Properties predicted by machine learning for materials that may not exist.

ML-r2SCAN meta-GGA predicts that cubic Cs1 In1 in Pm-3m, No. 221 has an electron effective mass of 0.35 electron masses.

ML-r²SCAN+rVV10 predicts that rhombohedral As6 O25 Sn5 in R-3, No. 148 has an electron effective mass of 0.43 electron masses.

ML-r²SCAN+rVV10 predicts that monoclinic Cl1 Te2 Tl1 U1 in P2_1/m, No. 11 has an electron effective mass of 5.7 electron masses.

ML-r2SCAN meta-GGA gives trigonal Mg4 O9 Ru2 in P-3c1, No. 165 an electron effective mass of 6.6 electron masses.

ML-r²SCAN+rVV10 predicts that tetragonal Cl2 F2 Hg1 Rb2 in I4/mmm, No. 139 has an electron effective mass of 0.59 electron masses.

ML-r²SCAN+rVV10 gives Ga7AlO12 in P-1 an electron effective mass of 0.30 electron masses.

ML-r²SCAN+rVV10 predicts that rhombohedral Cl1 H2 La1 in R-3m, No. 166 has an electron effective mass of 2.12 electron masses.

ML-r2SCAN meta-GGA predicts that Li2GeN2 in I4/mmm has an electron effective mass of 0.39 electron masses.